Values estimated by a neural network for materials that may not exist (not simulated directly):

We ran ML-r2SCAN+rVV10 on Zn₂CsFrSb₂ in P-3m1 and found that its highest longitudinal phonon frequency at gamma is 212 cm-1.
We ran ML-DFT (r2SCAN) on Sn₃Au₂La in C2/m and found that its interband ε2 (1.25 eV) is 38.5.